A fitted model's guesses for known or invented materials.

[ML-HSE06 + spin-orbit coupling] Ga₀.₅Al₀.₅P–GaAs heterointerface on a (001) In₀.₄₃₇₅Al₀.₅₆₂₅As₀.₅P₀.₅ substrate (remark: this method failed a lab check): VBM of Al₀.₅Ga₀.₅P relative to GaAs = -0.55 eV